Surrogate-model predictions

| Crystal | Functional | Work of separation [J/m²] |
|---|---|---|
| cubic TiIr₃(110)/cubic LuMg(100) interface | surrogate r²SCAN+rVV10 | 5.59 |